Estimated by a model fitted to DFT

Fm-3m Pb(111) on Pm-3m BaZrO3(110) by ML-r2SCAN+rVV10 (remark: this method failed a lab check: work of separation) → work of separation per unit area 0.55 J m-2
tetragonal V5Si3(100)/tetragonal IrO2(100) by ML-r2SCAN+rVV10 → work of separation per unit area 4.78 J m-2
F-43m ZnTe(110) on F-43m BAs(110) by ML-r2SCAN+rVV10 → work of separation per unit area 0.7 J m-2
trigonal HfTe2(0001)/orthorhombic Gd3GaO6(110) by ML-r2SCAN+rVV10 (remark: this method failed a lab check: work of separation) → work of separation per unit area 0.42 J m-2
hexagonal Lu(10-10)/cubic Pt(100) by ML-r2SCAN+rVV10 → work of separation per unit area 6.01 J m-2
cubic Mo3Ge(100)/tetragonal HgI2(001) by ML-r2SCAN+rVV10 (remark: this method failed a lab check: work of separation) → work of separation per unit area 1.66 J m-2
tetragonal CuAl2(101)/orthorhombic Cu3Sn(001) by ML-r2SCAN+rVV10 → work of separation per unit area 2.12 J m-2
cubic Th(111)/cubic KBr(100) by ML-r2SCAN+rVV10 (remark: this method failed a lab check: work of separation) → work of separation per unit area 0.31 J m-2
Fm-3m TiN(100) on Fm-3m LiI(100) by ML-r2SCAN+rVV10 (remark: this method failed a lab check: work of separation) → work of separation per unit area 0.46 J m-2
Al-terminated 211 MAX-structured V2AlC(0001) covered by Y(0001) by ML-r2SCAN+rVV10 (remark: this method has passed no lab check, and failed one on pairs that react) → interface separation energy 2.75 J m-2
orthorhombic Cu2SnTe3(101)/rhombohedral PdCoO2(0001) by ML-r2SCAN+rVV10 → work of separation per unit area 2.7 J m-2
Immm RbO(011) on F-43m BN(110) by ML-r2SCAN+rVV10 → work of separation per unit area 0.6 J m-2
zircon-structured YVO4(110) covered by Be(0001) by ML-r2SCAN+rVV10 (remark: this method failed a lab check: a work of adhesion's change between two substrates) → interface separation energy 0.96 J m-2
TiSi-terminated Mn5Si3-structured Ti5Si3(10−11) covered by Bi(0001) by ML-r2SCAN+rVV10 (remark: this method has passed no lab check, and failed one on pairs that react) → interface separation energy 1.31 J m-2
V(110) on NbN(110) (rock salt structure) by ML-r2SCAN+rVV10 (remark: this method has passed no lab check, and failed one on pairs that react) → interface separation energy 4.69 J m-2
W(110) (Im-3m)/rhombohedral RbNdO2(10-14) by ML-r2SCAN+rVV10 (remark: this method failed a lab check: work of separation) → work of separation per unit area 1.09 J m-2
P63/mmc Ti2AlN(0001) on Fd-3m LaNi2(100) by ML-r2SCAN+rVV10 → work of separation per unit area 3.65 J m-2
Cmcm VB(010) on Fd-3m HfW2(110) by ML-r2SCAN+rVV10 → work of separation per unit area 5.54 J m-2
cubic YP(100)/cubic PdSb2(100) by ML-r2SCAN+rVV10 → work of separation per unit area 0.82 J m-2
orthorhombic LaGaO3(100)/SiC(110) (F-43m) by ML-r2SCAN+rVV10 → work of separation per unit area 3.6 J m-2
rhombohedral LaCuO3(11-20)/orthorhombic Cu2SnTe3(010) by ML-r2SCAN+rVV10 → work of separation per unit area 0.82 J m-2
tetragonal ZnIn2Se4(001)/orthorhombic FeP2(101) by ML-r2SCAN+rVV10 → work of separation per unit area 1.17 J m-2
P63/mmc Ho(0001) on R-3m RbLuS2(10-14) by ML-r2SCAN+rVV10 (remark: this method failed a lab check: work of separation) → work of separation per unit area 1.09 J m-2
hexagonal NbSi2(10-11)/hexagonal TaGe2(10-11) by ML-r2SCAN+rVV10 → work of separation per unit area 4.35 J m-2